Machine-learning estimates for materials that may not exist (not simulated directly):

| compound | space group | functional | refractive index in the long-wavelength limit |
|---|---|---|---|
| Zr3Pt3Sb4 | I-43d | ML-r2SCAN shifted to the HSE06 gap | 5.0 |
| triclinic Sr2LaRuO6 | P-1 | ML-r2SCAN shifted to the HSE06 gap | 2.2 |
| orthorhombic Na2VI4 | Cmmm | ML-r2SCAN+U shifted to the HSE06 gap | 1.9 |
| tetragonal Cs2EuBr4 | I4/mmm | ML-r2SCAN+rVV10 shifted to the HSE06 gap | 1.6 |